Surrogate-model predictions for possibly hypothetical materials (not calculations).

CuRuZn [P4/nmm] by ML-r2SCAN meta-GGA → interband ε2 (0.75 eV) 38.8
Al12Ba2Cu7 [P-3] by ML-r2SCAN meta-GGA → interband ε2 (0.75 eV) 66
EuMnTl2 [Cmcm] by ML-r2SCAN meta-GGA → interband ε2 (0.75 eV) 44.5
AsLa5Te5 [C2/m] by ML-r²SCAN+rVV10 → interband ε2 (0.75 eV) 3.10
Ca3Ni2Sn3 [C2/m] by ML-r2SCAN meta-GGA → interband ε2 (0.75 eV) 40.5
Al2CuZr2 [C2/m] by ML-r2SCAN meta-GGA → interband ε2 (0.75 eV) 46.4
Hg2N3Os4Sb3Zr12 [Pm] by ML-r2SCAN meta-GGA → interband ε2 (0.75 eV) 37.5
Au4Ge3 [I4/mmm] by ML-r2SCAN meta-GGA → interband ε2 (0.75 eV) 73
Na2Sr2Zn3 [R-3m] by ML-r2SCAN meta-GGA → interband ε2 (0.75 eV) 47.9
Ba4CeSb5Y2 [P4/mmm] by ML-r²SCAN+rVV10 → interband ε2 (0.75 eV) 5.1
PdSe6V2 [C2/m] by ML-r²SCAN+rVV10 → interband ε2 (0.75 eV) 14.4
Al3B4In6Ir7PrY3 [C2/c] by ML-r2SCAN meta-GGA → interband ε2 (0.75 eV) 29.0
ClGa2Se3Y6 [C2/m] by ML-r2SCAN meta-GGA → interband ε2 (0.75 eV) 19.4
ordered Ga0.5Al0.5Ni [P4/mmm] by ML-r2SCAN meta-GGA → interband ε2 (0.75 eV) 3.85
HfPt2Zn2 [Fddd] by ML-r2SCAN meta-GGA → interband ε2 (0.75 eV) 27.4
Ca5Co5O14 [Pbcm] by ML-r²SCAN+U → interband ε2 (0.75 eV) 5.6
Nb3Ta4Zn [P4/mmm] by ML-r2SCAN meta-GGA → interband ε2 (0.75 eV) 58
BaCuSb2 [P4/nmm] by ML-r²SCAN+rVV10 → interband ε2 (0.75 eV) 19.8
BaCaRh6Sn2 [F-43m] by ML-r2SCAN meta-GGA → interband ε2 (0.75 eV) 58
O2YZn2 [P-6m2] by ML-r2SCAN meta-GGA → interband ε2 (0.75 eV) 1.60
Ag4Ba2Ge3Pd [P-4m2] by ML-r2SCAN meta-GGA → interband ε2 (0.75 eV) 32.4
CuN2Sc [P4/nmm] by ML-r2SCAN meta-GGA → interband ε2 (0.75 eV) 11.9
Ba3GeLaSn3Zn2 [C2/m] by ML-r2SCAN meta-GGA → interband ε2 (0.75 eV) 15.5
Hf3Pt2Si4 [C2/m] by ML-r2SCAN meta-GGA → interband ε2 (0.75 eV) 41.6